At 300 K, Pb3Cr2(SiO4)3 has an ML-estimated v_T of 3.5 km/s.